Estimates for ideal, clean interfaces

Crystal & Functional & Remark & Work of separation [J/m²] \\
\hline
interface between La(111) and β-NaFeO2-type LiGaO$_{2}$(100) & ML-r2SCAN+rVV10 & this method failed a lab check: a work of adhesion's change between two substrates & 2.43 \\
Fm-3m K2Se(110) on Pbca ZnAs(010) & ML-r2SCAN+rVV10 & - & 0.84 \\
Pt(111)/CuS$_{2}$(100) interface & ML-r2SCAN+rVV10 & - & 1.85 \\
Co$_{2}$Si(001)/WP$_{2}$(010) interface & ML-r2SCAN+rVV10 & - & 3.27 \\
MgGeAs$_{2}$(100)/Rb$_{2}$HgO$_{2}$(001) interface & ML-r2SCAN+rVV10 & - & 0.64 \\
Ni$_{3}$Se$_{2}$(01$\bar{1}$2)/Pt(111) interface & ML-r2SCAN+rVV10 & - & 2.08 \\
Ti$_{2}$O(0001)/Ni$_{3}$N(0001) interface & ML-r2SCAN+rVV10 & - & 6.35 \\
PtTe$_{2}$(0001)/Ga$_{2}$Te$_{5}$(100) interface & ML-r2SCAN+rVV10 & this method failed a lab check: work of separation & 0.29 \\